Surrogate-model predictions for materials that may not exist (not first-principles results):

ML-r²SCAN+rVV10 predicts that Cs$_2$HgBe$_2$Te$_4$ (Ibam) has a predicted electronic band gap of 1.72 eV.
ML-r²SCAN+rVV10 predicts that Ge$_{16}$H$_{12}$N$_2$O$_5$Sr (C2/c) has a predicted electronic band gap of 1.68 eV.
ML-r²SCAN predicts that Y$_6$CoIn$_2$ (Imm2) has a predicted electronic band gap of 0.00 eV.
ML-PBEsol gives YHg$_2$ (P$\bar{6}$2m) a predicted electronic band gap of 0.00 eV.